Estimates from a network trained on simulations for known or invented materials (not first-principles results)

With ML-r²SCAN, we obtain for a neutral missing Ho atom in Ho2Te3 (C2/m) (Ho-rich regime) a formation enthalpy of 6.07 eV.
Calculations on a Si0.25Ge0.75/Al0.9375Ga0.0625As heterostructure on GaAs(001) with ML-HSE06 with spin–orbit coupling (remark: this method failed a lab check) yield a valence band step from the second layer to the first layer of 0.98 eV.
With ML-r²SCAN, we obtain for the (10-14) LiCaBr3 surface (R-3) a specific surface energy of 0.20 J m-2.
Calculations on a Ru3Ir/a-HfSiO4 gate stack with ML-r²SCAN (remark: a learned potential made the glass) yield a W_sep (unrelaxed) of 1.10 J m-2.
With ML-r2SCAN with HSE06 band edges, we obtain for a native P interstitial in LiBeP (P63mc) (remark: further charges may be stable) a (0/-) level relative to the valence band maximum of 0.83 eV.
With ML-r2SCAN with HSE06 band edges, we obtain for a S-on-Bi antisite in Ga8Ag14Bi7Se2S28 (R-3m) (remark: further charges may be stable) a (0/-) level relative to the valence band maximum of 0.26 eV.
Calculations on the (0001) Mo2V2N3 surface (P63/mmc) with ML-r²SCAN yield a specific surface energy of 2.51 J m-2.
With ML-r²SCAN, we obtain for Nb6PtC4 (Cmcm) a bulk elastic modulus of 261 GPa.
Calculations on a Si0.71875Ge0.28125/Si0.28125Ge0.71875 heterostructure on Si0.75Ge0.25(110) with ML-HSE06 with spin–orbit coupling (remark: this method failed a lab check) yield a conduction band step from the first layer to the second layer of 0.13 eV.
With ML-r²SCAN, we obtain for amorphous As57Si4Se26Te13 (remark: a learned potential made the glass) a static relative permittivity εr of 14.2.
With ML-r²SCAN, we obtain for amorphous Nb67Ti18Zr8Hf7 oxide (remark: a learned potential made the glass) a static relative permittivity εr of 24.3.
Calculations on Ge3TeMoO9 (P-1) with ML-r²SCAN yield an electron effective mass m* of 3.0 m_e.